| compound | method | remark | mass density (ρ) [g/cm3] |
|---|---|---|---|
| a-Ge0.41As0.23Se0.36 | ML-r²SCAN+rVV10 | a learned potential made the glass | 4.79 |
| a-As0.15Sb0.2S0.65 | ML-r²SCAN+rVV10 | a learned potential made the glass | 3.49 |
| amorphous In61Y39 oxide | ML-r²SCAN+rVV10 | a learned potential made the glass | 6.18 |
| amorphous Zn55Hg45 oxide | ML-r²SCAN+rVV10 | a learned potential made the glass | 6.94 |
| amorphous Sn66In27Ga7 oxide | ML-r²SCAN+rVV10 | a learned potential made the glass | 6.61 |
| amorphous Mo64Lu19Te17 oxide | ML-r²SCAN+rVV10 | a learned potential made the glass | 5.60 |
| amorphous Fe48P24B15Zr13 | ML-r²SCAN | a learned potential made the glass | 6.40 |
| a-Al0.11Sb0.08Te0.21Se0.6 | ML-r²SCAN+rVV10 | a learned potential made the glass | 4.76 |
| a-Sn0.41In0.38Zn0.15Ge0.06O1.66 | ML-r²SCAN+rVV10 | a learned potential made the glass | 6.50 |
| a-SiAlOxNy (Si:Al = 64:36, O:N = 39:61) | ML-r²SCAN+rVV10 | a learned potential made the glass | 2.96 |
| Fe0.51Zr0.23B0.26 metallic glass | ML-r²SCAN | a learned potential made the glass | 6.90 |
| a-Ta0.67Zr0.27Ba0.06O2.275 | ML-r²SCAN+rVV10 | a learned potential made the glass | 7.06 |
| a-Pb0.16Si0.63S0.21 | ML-r²SCAN+rVV10 | a learned potential made the glass | 3.93 |
| a-HfWOxNy (Hf:W = 92:8, O:N = 85:15) | ML-r²SCAN+rVV10 | a learned potential made the glass | 9.39 |
| Bi0.53Lu0.26Fe0.21 metallic glass | ML-r²SCAN | a learned potential made the glass | 10.15 |
| amorphous Mg55Ti34Zr11 oxide | ML-r²SCAN+rVV10 | a learned potential made the glass | 3.75 |
| a-Ge0.09Te0.62Se0.29 | ML-r²SCAN+rVV10 | a learned potential made the glass | 5.25 |
| amorphous Fe53B27Y20 | ML-r²SCAN | a learned potential made the glass | 6.00 |
| amorphous Sr34Zn28In21Zr17 oxide | ML-r²SCAN+rVV10 | a learned potential made the glass | 5.36 |
| a-Al0.68Ti0.32O1.66 | ML-r²SCAN+rVV10 | a learned potential made the glass | 3.46 |
| a-SiAlCaOxNy (Si:Al:Ca = 64:25:11, O:N = 40:60) | ML-r²SCAN+rVV10 | a learned potential made the glass | 2.93 |
| a-Lu0.69B0.31O1.5 | ML-r²SCAN+rVV10 | a learned potential made the glass | 7.65 |
| a-SiAlOxNy (Si:Al = 65:35, O:N = 42:58) | ML-r²SCAN+rVV10 | a learned potential made the glass | 2.94 |
| a-Zn0.76Al0.12Si0.07Sn0.05O1.18 | ML-r²SCAN+rVV10 | a learned potential made the glass | 5.04 |
| amorphous Zr48Hf28Si24 oxide | ML-r²SCAN+rVV10 | a learned potential made the glass | 5.81 |
| a-Zr0.71Si0.19La0.1O1.95 | ML-r²SCAN+rVV10 | a learned potential made the glass | 5.03 |
| amorphous Al73Fe27 oxynitride with 50% N | ML-r²SCAN+rVV10 | a learned potential made the glass | 3.63 |
| a-Zr0.46Al0.4Hf0.14O1.8 | ML-r²SCAN+rVV10 | a learned potential made the glass | 5.38 |
| amorphous Ta81Ni19 | ML-r²SCAN | a learned potential made the glass | 15.41 |
| amorphous As51Zn49 oxide | ML-r²SCAN+rVV10 | a learned potential made the glass | 4.84 |
| amorphous Hf39Ti23Sr22Al16 oxide | ML-r²SCAN+rVV10 | a learned potential made the glass | 6.13 |
| a-SiAlOxNy (Si:Al = 84:16, O:N = 25:75) | ML-r²SCAN+rVV10 | a learned potential made the glass | 2.96 |